Surrogate-model predictions

Within ML-estimated r2SCAN, the +1 state of Ga(i) in zinc-blende ZnTe is found to have an energy barrier for diffusion (excluding formation) of 0.92 eV.

Within ML-estimated HSE06, a complex of Si at an Y site and a Cl atom at an interstitial site in bixbyite Y2O3 is found to have an energy lowering upon pairing, Si_Y(+2) + Cl_i(+2) → Si_Y–Cl_i(+4) of 0.17 eV.

The first-neighbour pair formed by the Hf-on-Al substitution and Si occupying one N site in wurtzite AlN was studied in surrogate HSE06, where its complex binding energy, Hf_Al(+1) + Si_N(+3) → Hf_Al–Si_N(+4) equals -0.75 eV.

I migration by the vacancy mechanism in La2O3 in P-3m1 (hexagonal, on O's site, paired with a vacancy of O, charge +1) was studied in estimated r2SCAN, where its migration barrier equals 2.91 eV.

A complex of a Cl atom occupying a N site and a missing O atom in Si2N2O in Cmc21 was studied in ML-estimated HSE06, where its energy released by the reaction Cl_N(-2) + v_O(0) → Cl_N–v_O(-2) equals 1.2 eV.

A complex of Mg on the Ga sublattice and a single P vacancy at nearest-neighbour separation in zinc-blende GaP in F-43m was studied in estimated HSE06, where its binding energy (positive if they attract) (Mg_Ga(-1) + v_P(-1) → Mg_Ga–v_P(-2)) equals 0.18 eV.

Within surrogate HSE06, one B atom in place of a host Al atom adjacent to a single Na interstitial in α-Al2O3 is found to have a binding energy for E_F pinned at the valence band's top of -0.06 eV.

Interstitial O beside substitutional Ba on the Ca sublattice in cubic CaF2 was studied in ML-predicted HSE06, where its binding energy (positive if they attract) (Ba_Ca(0) + O_i(+1) → Ba_Ca–O_i(+1)) equals 0.47 eV.

Within estimated r2SCAN, Se on interstitial sites carrying total charge +2 in garnet Y3Al5O12 is found to have a diffusion barrier of 1.12 eV.

An interstitial Na atom as a nearest neighbour of one Zr atom in place of a host Ce atom in ceria (CeO2) in Fm-3m was studied in ML-predicted HSE06, where its binding energy (positive if they attract) (between neutral defects) equals 0.37 eV.

Vacancy-mediated Cl_N (V_N partner) in the +3 charge state in wurtzite GaN was studied in ML-estimated HSE06, where its rate-limiting migration barrier equals 4.02 eV.

Within ML-predicted HSE06, Cd in place of one Si atom beside C substituting for O in α-quartz SiO2 is found to have a binding energy for E_F pinned at mid-gap of 2.12 eV.

As migration by the interstitial mechanism in SnO in P4/nmm (tetragonal, charge +1) was studied in ML-estimated HSE06, where its migration barrier equals 0.89 eV.

Within ML-estimated HSE06, Br on Si's site next to interstitial Na in 4H-SiC (remark: shallow levels aren't counted) is found to have a +4/+3 thermodynamic level (from VBM) of 0.19 eV.

Vacancy-mediated Cl_O (V_O partner) in charge state +3 in Sc2O3 in Ia-3 (bixbyite) was studied in estimated HSE06, where its migration barrier equals 1.82 eV.

A defect pair of vanadium in an interstitial position and a substitutional S impurity at the O site in monoclinic HfO$_2$ was studied in ML-predicted HSE06, where its binding energy E$_b$ (energy released on pairing) for (S$_\text{O}$–vanadium$_\text{i}$)$^{-}$ from S$_\text{O}^{0}$ + vanadium$_\text{i}^{-}$ equals 0.68 eV.

N on As's site next to interstitial C in zinc-blende AlAs was studied in surrogate HSE06, where its binding energy (positive if they attract) (Fermi level at mid-gap) equals 1.28 eV.

Within ML-estimated HSE06, Mn at an interstitial site immediately neighbouring a single Si atom replacing Ga in beta-Ga2O3 in C2/m (remark: shallow levels aren't counted) is found to have a ε(+2/+1) above the valence band maximum of 3.21 eV.

Within ML-predicted HSE06, an O atom occupying a C site paired with substitutional Te on the C sublattice in diamond is found to have a defect-pair binding energy for O_C(0) + Te_C(+2) → O_C–Te_C(+2) of 3.36 eV.

Within estimated HSE06, the Si_As-Te_As pair in zinc-blende GaAs in F-43m is found to have a E_B (neutral) of 1.63 eV.

The first-neighbour pair formed by F at a site normally held by O and the W_Zr substitutional defect in baddeleyite (ZrO2) was studied in ML-estimated HSE06 (remark: shallow levels aren't counted), where its transition level above valence band (0/-1) equals 5.05 eV.

The W monovacancy paired with the Cd-on-W substitution at nearest-neighbour distance in bulk 2H-WS2 was studied in estimated HSE06 (remark: shallow levels aren't counted), where its transition level above valence band (-2/-3) equals 1.32 eV.

Within ML-predicted r2SCAN, Sb_i carrying total charge +3 in wurtzite BeO is found to have an energy barrier for diffusion (excluding formation) of 2.45 eV.

Within surrogate HSE06, Al occupying one Ga site immediately neighbouring the C-on-As substitution in In0.5Ga0.5As, with In and Ga in alternate (001) planes (the real alloy is mostly random) is found to have a binding energy of the pair in charge state -1 of 0.08 eV.

Within ML-predicted HSE06, a N atom at an interstitial site beside a Mg atom occupying a Hf site in HfZrO4 in Pc (an ordered alloy) is found to have a binding energy of the complex formed via Mg_Hf(-2) + N_i(-1) → Mg_Hf–N_i(-3) of -0.14 eV.

A complex of Mg replacing a Si atom and substitutional Na on the Si sublattice in beta-Si3N4 in P63/m was studied in surrogate HSE06, where its binding energy (positive if they attract) (Mg_Si(0) + Na_Si(+1) → Mg_Si–Na_Si(+1)) equals 2.02 eV.

Within surrogate HSE06, Ca on Ga's site next to Zr on Ga's site in crystalline InGaZnO4, with Ga and Zn ordered in rows (remark: shallow levels aren't counted) is found to have a thermodynamic +1/0 level above the valence band of 0.25 eV.

F on the Sb sublattice directly beside an extra O atom between lattice sites in GaSb-I was studied in surrogate HSE06 (remark: shallow levels aren't counted), where its position of the 0/-2 level above the VBM equals 0.71 eV.

Within ML-HSE06, Be on the Sr site next to a Cl interstitial in tetragonal SrTiO3 is found to have a binding energy with the Fermi level at the conduction band's bottom of 0.76 eV.

Within ML-estimated HSE06, a single C atom replacing O with substitutional Sn on the Ti site as its nearest neighbour in anatase TiO2 is found to have a complex binding energy, C_O(+4) + Sn_Ti(0) → C_O–Sn_Ti(+4) of 0.26 eV.

Within ML-estimated HSE06, a single Na atom replacing Mo in the first coordination shell of one N atom in place of a host S atom in 2H-MoS2 is found to have a binding energy (positive if they attract) (N_S(0) + Na_Mo(-1) + h⁺ → N_S–Na_Mo(0)) of 1.05 eV.

A chromium atom at an interstitial site beside a Cl_i interstitial in diamond cubic Si was studied in surrogate HSE06, where its binding energy with the Fermi level at the valence band's top equals 0.14 eV.